* BaCr$_{4}$N$_{4}$ [No. 87]: ML-r²SCAN resistivity times mean free path 38.4 ×10⁻¹⁶ Ω m²